Estimates for ideal, clean interfaces

| Formula | Functional | Remark | Work of separation W_sep [J/m2] |
|---|---|---|---|
| LiTaO3 (10−10)–Ba (110) interface | estimated r²SCAN+rVV10 | this method failed a lab check: a work of adhesion's change between two substrates | 1.23 |